Neural-network predictions for possibly hypothetical materials:

tetragonal BaSr₂CaCu (P4/mmm) by ML-DFT (r2SCAN) => absorptive part of the interband relative permittivity at 0.5 eV 47
tetragonal ZnZr₂Pd₃ (P4/mmm) by ML-DFT (r2SCAN) => absorptive part of the interband relative permittivity at 0.5 eV 90
cubic Yb₃Tl₃ZnFe₂ (F4̄3m) by ML-DFT (r2SCAN) => absorptive part of the interband relative permittivity at 0.5 eV 83
Ti11Cd3Ni3B18 (Cmmm) by ML-DFT (r2SCAN) => absorptive part of the interband relative permittivity at 0.5 eV 56
monoclinic Nd₆GeCr₂Se₃ (C2/m) by ML-r2SCAN+rVV10 => absorptive part of the interband relative permittivity at 0.5 eV 31
tetragonal La₂ZrRh₄P₃ (P4̄m2) by ML-DFT (r2SCAN) => absorptive part of the interband relative permittivity at 0.5 eV 38
cubic AgAuAs (F4̄3m) by ML-DFT (r2SCAN) => absorptive part of the interband relative permittivity at 0.5 eV 28
YMg4Ag5 (P4/mmm) by ML-DFT (r2SCAN) => absorptive part of the interband relative permittivity at 0.5 eV 94
Y10RuPd3 (P63/mmc) by ML-DFT (r2SCAN) => absorptive part of the interband relative permittivity at 0.5 eV 70
orthorhombic CeRhZn₂ (Cmcm) by ML-DFT (r2SCAN) => absorptive part of the interband relative permittivity at 0.5 eV 64
tetragonal NdRu₂Ge₂ (P4/nmm) by ML-DFT (r2SCAN) => absorptive part of the interband relative permittivity at 0.5 eV 56
monoclinic ThSn₄SbTe₄S (P2₁/m) by ML-r2SCAN+rVV10 => absorptive part of the interband relative permittivity at 0.5 eV 13
rhombohedral La₁₆In₃Ga₁₄Ni₂₁Ag₇ (R3m) by ML-DFT (r2SCAN) => absorptive part of the interband relative permittivity at 0.5 eV 76
tetragonal Ba₂Au₃Ga₄Al (P4̄m2) by ML-DFT (r2SCAN) => absorptive part of the interband relative permittivity at 0.5 eV 66
triclinic Mn₂Bi₂Sb₂Pt₅Rh₅ (P1) by ML-DFT (r2SCAN) => absorptive part of the interband relative permittivity at 0.5 eV 60
rhombohedral Sc₄Fe₂Sn₃Bi₉ (R3m) by ML-DFT (r2SCAN) => absorptive part of the interband relative permittivity at 0.5 eV 61